FeBi3SbS8 (P-1, #2) by ML-r2SCAN+rVV10 (remark: without LO-TO splitting) -> top optical phonon 329 cm⁻¹
NbAs4O12 (C2/c, #15) by ML-DFT (r2SCAN) (remark: without LO-TO splitting) -> top optical phonon 986 cm⁻¹
AgNi(SN4)2 (C2/m, #12) by ML-DFT (r2SCAN) (remark: without LO-TO splitting) -> top optical phonon 2074 cm⁻¹
MgFeCu2O4 (P21/c, #14) by ML-r2SCAN+U (remark: without LO-TO splitting) -> top optical phonon 662 cm⁻¹
TlIBr4 (C2/c) by ML-r2SCAN+rVV10 (remark: without LO-TO splitting) -> top optical phonon 200 cm⁻¹
Cs2CuNbSe4 (R3) by ML-r2SCAN+rVV10 (remark: without LO-TO splitting) -> top optical phonon 316 cm⁻¹
Mn3Hg2 (P4/mmm, #123) by ML-DFT (r2SCAN) (remark: without LO-TO splitting) -> top optical phonon 201 cm⁻¹
CaFe3(CO3)4 (R3, #146) by ML-r2SCAN+U (remark: without LO-TO splitting) -> top optical phonon 1497 cm⁻¹
BiTiO4 (Pnc2, #30) by ML-r2SCAN+U (remark: without LO-TO splitting) -> top optical phonon 721 cm⁻¹
Rb2KMnF6 (I4/mmm, #139) by ML-r2SCAN+U (remark: without LO-TO splitting) -> top optical phonon 575 cm⁻¹
CsCu2ICl2 (P21/m) by ML-r2SCAN+rVV10 (remark: without LO-TO splitting) -> top optical phonon 245 cm⁻¹
CsNaNpF6 (P-31c) by ML-DFT (r2SCAN) (remark: without LO-TO splitting) -> top optical phonon 510 cm⁻¹
Fe2SnAsP5 (P-1, #2) by ML-DFT (r2SCAN) (remark: without LO-TO splitting) -> top optical phonon 451 cm⁻¹
Gd3Fe3Cu2O11 (P-1) by ML-r2SCAN+U (remark: without LO-TO splitting) -> top optical phonon 664 cm⁻¹
Er9S8 (P1, #1) by ML-r2SCAN+U (remark: without LO-TO splitting) -> top optical phonon 315 cm⁻¹
Sr2ZnMoO6 (I4/m, #87) by ML-r2SCAN+U (remark: without LO-TO splitting) -> top optical phonon 812 cm⁻¹
Ba5In5Te3P5 (Pmm2, #25) by ML-r2SCAN+rVV10 (remark: without LO-TO splitting) -> top optical phonon 309 cm⁻¹
TaAg3Te2SeS (P21, #4) by ML-DFT (r2SCAN) (remark: without LO-TO splitting) -> top optical phonon 372 cm⁻¹
NiAuGa (C2/m, #12) by ML-DFT (r2SCAN) (remark: without LO-TO splitting) -> top optical phonon 250 cm⁻¹
Cd2Si2Ge3As6 (C2/m, #12) by ML-r2SCANh (remark: without LO-TO splitting) -> top optical phonon 451 cm⁻¹
RaV5O7F11 (P21, #4) by ML-r2SCAN+U (remark: without LO-TO splitting) -> top optical phonon 1055 cm⁻¹
Cd2Zn2Si3As6S (P1) by ML-r2SCANh (remark: without LO-TO splitting) -> top optical phonon 433 cm⁻¹
NaOsO4 (I41/a, #88) by ML-DFT (r2SCAN) (remark: without LO-TO splitting) -> top optical phonon 942 cm⁻¹
NaBiTiO4 (P2/c) by ML-DFT (r2SCAN) (remark: without LO-TO splitting) -> top optical phonon 790 cm⁻¹
La3BeCrSe7 (P63, #173) by ML-DFT (r2SCAN) (remark: without LO-TO splitting) -> top optical phonon 461 cm⁻¹
NaCa2YGe2As2O13 (P-1, #2) by ML-DFT (r2SCAN) (remark: without LO-TO splitting) -> top optical phonon 901 cm⁻¹
Sc3(PO4)2 (I-43d) by ML-DFT (r2SCAN) (remark: without LO-TO splitting) -> top optical phonon 1003 cm⁻¹
SrPbCoTaO4N2 (P21, #4) by ML-hybrid DFT (HSE06) (remark: without LO-TO splitting) -> top optical phonon 1019 cm⁻¹
K4TaV3O8F8 (P2/c, #13) by ML-r2SCANh (remark: without LO-TO splitting) -> top optical phonon 1056 cm⁻¹
CaSc2GeO6 (R3, #146) by ML-DFT (r2SCAN) (remark: without LO-TO splitting) -> top optical phonon 672 cm⁻¹
K3Rb3Ca2Hf3O10 (C2, #5) by ML-DFT (r2SCAN) (remark: without LO-TO splitting) -> top optical phonon 690 cm⁻¹
RbVO3 (C2/c, #15) by ML-DFT (r2SCAN) (remark: without LO-TO splitting) -> top optical phonon 987 cm⁻¹